Crystal  Symmetry  Theory  Result
K3Lu3Sb2TeS8  P-1  ML-r2SCAN, quasi-harmonic to first order  r2SCAN-calculated average linear thermal expansivity at room temperature 16.2 ppm/°C
Ca2In2O5  Cc  ML-r2SCAN  αV/3 at room temperature 9.6 ppm/°C
Nb3As  Pm-3n  ML-r2SCAN  αV/3 at room temperature 7.3 ppm/°C
Ga2Te9PtRh3  P-1  ML-r2SCAN, quasi-harmonic to first order  r2SCAN-calculated average linear thermal expansivity at room temperature 9.8 ppm/°C